These calculated values have been blurred a little, so none is exact

Formula  Case  Method  Eb (positive if bound) for neutral pair from neutral constituents [eV]
corundum (Al₂O₃)  H at an interstitial site paired with Ga substituting for Al  approximate DFT-HSE06  0.3